Estimates, from a fitted model

The ML-estimated shear modulus shown by the Gd-Ag-W compound GdAgW₂ is 53 gigapascals.
Example 2.3. lithium iridium carbide (LiIr₆C) has an ML-estimated volume per atom of 13.1 Å³ per atom.
ML-estimated dielectric constant (TiNb2ZnO8): 27
Property summary for trigonal As₅Hf₂Pr₄ (P3̄m1, no. 164): ML-estimated lattice constant, 4.380 Å.
strontium manganese tin oxide (SrMnSnO₄) has an ML-estimated volume per atom that is 12.88 Å³.
The ML-estimated fundamental gap of CaNd₀.₉₇Y₀.₀₃Mn₂O₆.₀₄ equals 0.92 electron volts.
> what's the room-temperature ML-estimated bandgap of Sc₂Cd₃Cu₂S₂O₅?
2.1 eV
Likewise, F2 possesses an ML-estimated refractive index n of 1.4.
Chapter 3 focuses on SmSbSe₂O, with an ML-estimated thermal conductivity λ of 2.0 W/(m K).
In Ba₂Y₀.₁₅Nd₀.₈₅NbO₆, ML-estimated band gap energy is 4.5 electronvolts.
yeah Eu2Hf2O7 (Fd-3m) has an ML-estimated formation enthalpy of -3.72 eV/atom